| formula | symmetry | theory | shear modulus [GPa] |
|---|---|---|---|
| orthorhombic Fe6Ta4Y3Ca9S28 | No. 65 | ML-DFT (r2SCAN) | 31.2 |